Machine-learning estimates, not calculations

ML-hybrid DFT (HSE06) run on HfO2 (space group Pca21), La on Hf's site next to interstitial Mn finished: binding energy E_b (E_F = E_v + E_g/2, > 0 is attractive) = 0.49 eV